Compound; Symmetry; Functional; Energy of formation [eV/atom]
hexagonal VFeSi4; P6/mmm; ML-DFT-r2SCAN; -0.18
rhombohedral CsScTeSe; R3m; ML-r²SCAN+rVV10; -1.64
orthorhombic SrGaON; Pca2_1; ML-DFT-r2SCAN; -1.65
monoclinic C7H5CuN6S; P2_1/c; ML-r²SCAN+rVV10; 0.14
monoclinic TiV3GeS4O6; P2/m; ML-r²SCAN+U+rVV10; -1.85
orthorhombic BaRh3In2; Cmcm; ML-DFT-r2SCAN; -0.43
orthorhombic B2AsP; Pmc2_1; ML-r²SCAN+rVV10; -0.27
Rb3InI4; Im-3m; ML-r²SCAN+rVV10; -1.40